These calculated values have been blurred a little, so none is exact

m-HfO2, 1NN complex of a single S atom replacing O with S at a site normally held by O | approximate HSE06 (remark: a level of S_O–S_O may be missing) | binding energy for all-neutral constituents: 0.58 eV